{"formula": "NaInSe₂ (sodium indium selenide)", "sg": "I4̄2d, tetragonal", "xc": "ML-r2SCAN meta-GGA", "total (electronic + ionic) dielectric constant": 7.9}